Estimated by a model fitted to DFT

1. BN (space group F-43m), Zr on B's site next to interstitial Cr: estimated HSE06 (remark: shallow levels aren't counted) transition level above valence band (0/-1) 5 eV
2. wurtzite BeO, Zr–Si complex (Zr_Be–Si_Be): ML-predicted HSE06 (remark: shallow levels aren't counted) transition level above valence band (+4/+2) 4.58 eV